CaMnRh (P4/nmm) / ML-r²SCAN / direction-averaged coefficient of linear thermal expansion (CLTE) at 300 K 12.9 ppm/°C
CsInSiO4 (R3) / ML-r²SCAN / direction-averaged coefficient of linear thermal expansion (CLTE) at 300 K 6.8 ppm/°C
ordered Cd0.25Zn0.75O (Cm) / ML-r2SCAN, quasi-harmonic to first order / average linear CTE at 300 K (r2SCAN) 4.0 ppm/°C
TiAs (titanium arsenide) (P6_3/mmc) / ML-r2SCAN+rVV10, quasi-harmonic to first order / average linear CTE at 300 K (r2SCAN) 9.0 ppm/°C
CrScO3 (P-42m) / ML-r2SCAN, quasi-harmonic to first order / average linear CTE at 300 K (r2SCAN) 7.0 ppm/°C
AgCu2PSe4 (Pmn21) / ML-r²SCAN / direction-averaged coefficient of linear thermal expansion (CLTE) at 300 K 13.2 ppm/°C
Mn2GaFeSb2Te2 (P-1) / ML-r2SCAN+rVV10, quasi-harmonic to first order / average linear CTE at 300 K (r2SCAN) 11.7 ppm/°C
ZnGa4HgTe2As8 (I-4) / ML-r2SCAN+rVV10, quasi-harmonic to first order / average linear CTE at 300 K (r2SCAN) 7.0 ppm/°C
LiZnBS3 (Cc) / ML-r2SCAN, quasi-harmonic to first order / average linear CTE at 300 K (r2SCAN) 10.6 ppm/°C
NiPdSe (Pnma) / ML-r2SCAN, quasi-harmonic to first order / average linear CTE at 300 K (r2SCAN) 15.5 ppm/°C
Cd2Sb2Se5 (Immm) / ML-r2SCAN, quasi-harmonic to first order / average linear CTE at 300 K (r2SCAN) 17.3 ppm/°C
Hg3Pb3Se4S2 (R32) / ML-r²SCAN / direction-averaged coefficient of linear thermal expansion (CLTE) at 300 K 17.6 ppm/°C